{"formula": "In2ScTaO7", "sg": "Imma, #74", "xc": "ML-r2SCAN+SOC", "r2SCAN Eg w/ SOC [eV]": 2.43}
{"formula": "Tl3AgCr4O14", "sg": "C2/c, #15", "xc": "ML-r2SCAN+SOC", "r2SCAN Eg w/ SOC [eV]": 1.76}
{"formula": "Cu5Bi3Sb2S10", "sg": "Pnma, #62", "xc": "ML-r2SCAN+SOC", "r2SCAN Eg w/ SOC [eV]": 0.65}
{"formula": "CeY2Tl2Te3S3", "sg": "P21, #4", "xc": "ML-r2SCAN+SOC", "r2SCAN Eg w/ SOC [eV]": 0.33}